Estimates for ideal, clean interfaces

formula	method	remark	work of separation [J/m²]
TaSi₂(0001) (C40 type)/Cu₃Au(111) interface	surrogate r2SCAN+rVV10	this method has passed no lab check, and failed one on pairs that react	3.4
Pm-3m NbIr3(111) on Pm-3m Po(100)	surrogate r2SCAN+rVV10	-	2.2
NiSb(0001) grown on LaMg₃(111)	surrogate r2SCAN+rVV10	-	3.06
Si-terminated Ti₃SiC₂(0001) (312 MAX type)/CuPd(110) interface	surrogate r2SCAN+rVV10	this method has passed no lab check, and failed one on pairs that react	4.07
Cmcm VB(010) on Fm-3m ScSb(100)	surrogate r2SCAN+rVV10	-	3.65
RuO₂(100) grown on ZrCoBi(110)	surrogate r2SCAN+rVV10	this method failed a lab check: work of separation	3.29
LiRhO₂(10-14) grown on CaO₂(001)	surrogate r2SCAN+rVV10	-	0.82
NbGa₃(101) grown on PrCd(111)	surrogate r2SCAN+rVV10	-	2.69
AlTi₄N₃(0001) grown on BaMoO₃(111)	surrogate r2SCAN+rVV10	-	3.16
cubic GeTe(100) grown on RuSi(100)	surrogate r2SCAN+rVV10	-	1.91
Fd-3m YIr2(110) on Pa-3 ZnSe2(110)	surrogate r2SCAN+rVV10	this method failed a lab check: work of separation	2.97
NbRu(101) grown on TiGe₂(010)	surrogate r2SCAN+rVV10	-	3.26